Machine-learning estimates, not calculations

The Al_Zr-Li_i pair in monoclinic ZrO2 was studied in surrogate HSE06, where its E_B (neutral) equals 5.15 eV.
Within surrogate HSE06, a complex of lanthanum on the tungsten site and a F_i interstitial in 2H-WSe2 (P63/mmc) is found to have a neutral binding energy of 1.17 eV.
In on Ge's site next to S on Si's site in zinc-blende SiGe (an ordered alloy) was studied in ML-HSE06, where its binding energy (positive if they attract) (Fermi level at the valence band's top) equals 1.25 eV.
Within ML-estimated HSE06, Mo on Ga's site next to Zr on Ga's site in β-Ga2O3 is found to have a binding energy (positive if they attract) (Fermi level at mid-gap) of -0.3 eV.
Within ML-HSE06, W on the In sublattice with one Sr atom in place of a host Ga atom as its nearest neighbour in In0.5Ga0.5As, with In and Ga in alternate (001) planes (the real alloy is mostly random) is found to have a binding energy (positive if they attract) (Sr_Ga(-1) + W_In(+2) → Sr_Ga–W_In(+1)) of 0.63 eV.
Substitutional Zn on the Ge site paired with one Au atom in place of a host Ge atom at nearest-neighbour distance in diamond-cubic Ge (Fd-3m) was studied in surrogate HSE06, where its binding energy (positive if they attract) (between neutral defects) equals 0.98 eV.
Within ML-predicted HSE06, As on In's site next to Si on In's site in zinc-blende InP is found to have a binding energy (Fermi level at the valence band's top) of -0.5 eV.
Within ML-predicted HSE06, F on S's site next to Y on Mo's site in molybdenite (MoS2) (P63/mmc) is found to have a binding energy associated with F_S(0) + Y_Mo(-2) → F_S–Y_Mo(-2) of 1.26 eV.
The Ba_Ga-H_i complex in InGaZnO4 (P2/m) (an ordered alloy) was studied in ML-predicted HSE06, where its neutral-state association energy equals 2.69 eV.
The Fe_Zr-Na_Hf pair in HfZrO4 (Pc) (an ordered alloy) was studied in surrogate HSE06, where its binding energy (Fermi level at the host's own trapped hole's level) equals 0.37 eV.
Mo on Ga's site next to interstitial H in wurtzite GaN was studied in ML-HSE06, where its binding energy for Mo_Ga(0) + H_i(-1) → Mo_Ga–H_i(-1) equals 0.86 eV.
Within surrogate HSE06, selenium replacing a nitrogen atom paired with zinc replacing a silicon atom in beta-Si3N4 is found to have a reaction energy gain for Se_N(+1) + Zn_Si(0) → Se_N–Zn_Si(+1) of 1.28 eV.
Within ML-HSE06, one Cu atom in an interstitial position with C occupying one Hf site as its nearest neighbour in monoclinic HfO2 is found to have a binding energy (positive if they attract) (C_Hf(-2) + Cu_i(+1) → C_Hf–Cu_i(-1)) of 2.67 eV.
A complex of indium replacing a carbon atom and a phosphorus atom occupying a silicon site in 4H-SiC was studied in ML-estimated HSE06, where its pair binding energy (In_C(-1) + P_Si(+1) → In_C–P_Si(0)) equals 1.29 eV.
The Fe-on-Al substitution directly beside Cl substituting for O in θ-Al2O3 was studied in ML-predicted HSE06, where its binding energy (attraction positive) for Cl_O(+1) + Fe_Al(0) → Cl_O–Fe_Al(+1) equals 0.29 eV.
Within ML-HSE06 hybrid DFT, interstitial O next to interstitial vanadium (V, which isn't a vacancy) in diamond cubic Si (Fd-3m) is found to have a binding energy (positive if they attract) (O_i(0) + vanadium_i(+2) → O_i–vanadium_i(+2)) of 0.58 eV.
Within ML-estimated HSE06, a complex of C on the O site and Y replacing a La atom in hexagonal La2O3 is found to have a binding energy of the pair in charge state -2 of 0.14 eV.
A single Al atom replacing Hf next to a vacancy on the Hf sublattice in HfSiO4 (I41/amd) was studied in ML-HSE06, where its reaction energy gain for Al_Hf(-1) + v_Hf(-4) → Al_Hf–v_Hf(-5) equals -0.95 eV.
Within surrogate HSE06, Fe on Al's site next to Ta on Al's site in wurtzite AlN is found to have a binding energy for Fe_Al(-1) + Ta_Al(+1) → Fe_Al–Ta_Al(0) of 1.1 eV.
As occupying one Sn site directly beside one Mg atom in place of a host Sn atom in litharge-type SnO was studied in ML-HSE06, where its binding energy (Fermi level at the conduction band's bottom) equals 0.36 eV.
A complex of substitutional B on the Si sublattice and Ga in place of one O atom in orthorhombic Si2N2O was studied in estimated HSE06, where its binding energy (attraction positive) for B_Si(-1) + Ga_O(-3) → B_Si–Ga_O(-4) equals -1.34 eV.
Within ML-estimated HSE06, the nearest-neighbour pair of one O atom in an interstitial position and the Se_O substitutional defect in bixbyite In2O3 (Ia-3) is found to have an association energy for Se_O(+2) + O_i(0) → Se_O–O_i(+2) of 1.59 eV.
A nearest-neighbor pair of Li replacing a Cd atom and As at a Te site in zinc-blende CdTe was studied in ML-estimated HSE06, where its binding energy (positive if they attract) (As_Te(-1) + Li_Cd(-1) → As_Te–Li_Cd(-2)) equals -0.36 eV.
Within estimated HSE06, an extra H atom between lattice sites adjacent to the F interstitial in wurtzite ZnO is found to have a binding energy (positive if they attract) (between neutral defects) of 3.02 eV.
Within ML-predicted HSE06, a substitutional barium impurity at the silicon site paired with a vanadium interstitial defect in α-quartz O2Si (P3_221) is found to have an Eb (positive means attraction) for (Ba_Si–vanadium_i)²⁻ from Ba_Si²⁻ + vanadium_i⁰ of 1.15 eV.
A complex of Cu at an interstitial site and Mo on the Y sublattice at nearest-neighbour separation in cubic Y2O3 was studied in ML-predicted HSE06, where its binding energy (positive if they attract) (Fermi level at mid-gap) equals 0.34 eV.
Within surrogate HSE06, C on O's site next to N on O's site in rock-salt MgO is found to have a pair binding energy (C_O(0) + N_O(-1) → C_O–N_O(-1)) of 0.79 eV.